ML-r2SCAN+rVV10 predicts that H12C18SOF2 (I-4m2) has a predicted least direct gap with spin-orbit coupling of 2.90 eV.
ML-r2SCAN+rVV10 predicts that Li2BaSiSe4 (I-42m) has a predicted least direct gap with spin-orbit coupling of 2.20 eV.
ML-GW (G₀W₀@HSE06) gives Ga2AlSb3 (I-4m2) a predicted least direct gap with spin-orbit coupling of 1.06 eV.
ML-hybrid DFT (HSE06) predicts that Ba2SrCaMn2Te6 (P-1) has a predicted least direct gap with spin-orbit coupling of 2.19 eV.
ML-hybrid DFT (HSE06) predicts that TlCl2 (R3c) has a predicted least direct gap with spin-orbit coupling of 3.13 eV.
ML-hybrid DFT (HSE06) predicts that TlBa2NbO6 (C222) has a predicted least direct gap with spin-orbit coupling of 3.77 eV.
ML-DFT (r2SCAN) predicts that Li2YNpO6 (R-3) has a predicted least direct gap with spin-orbit coupling of 1.15 eV.
ML-r2SCAN+rVV10 predicts that cesium tetrafluoroantimonate(III) (C2/m) has a predicted least direct gap with spin-orbit coupling of 5.04 eV.
ML-DFT (r2SCAN) gives Li3AuS2 (R32) a predicted least direct gap with spin-orbit coupling of 2.98 eV.
ML-r2SCAN+rVV10 predicts that CsLi2LuI6 (Cmcm) has a predicted least direct gap with spin-orbit coupling of 3.36 eV.
ML-GW (G₀W₀@r2SCAN) gives C12H19CuN5O2S (P-1) a predicted least direct gap with spin-orbit coupling of 3.67 eV.
ML-r2SCAN+rVV10 gives aluminium oxybromide (Pmmn) a predicted least direct gap with spin-orbit coupling of 5.24 eV.